Approximate values: calculated results with some random noise added.

[approximate r2SCAN] The vacancy formation energy for vacancy-mediated molybdenum diffusion on the gold sublattice in Au is about 0.45 eV.
For Si migration by the vacancy mechanism in Ni (Fm-3m, fcc, on Ni's site, paired with a vacancy of Ni), the vacancy formation energy at the approximate r2SCAN level of theory is about 1.32 eV.
Based on approximate r2SCAN, the vacancy formation energy for vacancy-mediated aluminum diffusion on the platinum sublattice in Pt is estimated at about 0.82 eV.
The approximate r2SCAN number for the vacancy formation energy of Ru migration by the vacancy mechanism in Ni (Fm-3m, fcc, on Ni's site, paired with a vacancy of Ni) is 1.8 eV.
For a system consisting of vacancy-mediated palladium diffusion on the silver sublattice in Ag, the approximate r2SCAN vacancy formation energy is about 0.84 eV.
The approximate r2SCAN prediction for the vacancy formation energy of vacancy-mediated manganese diffusion on the tantalum sublattice in bcc Ta is about 2.94 eV.
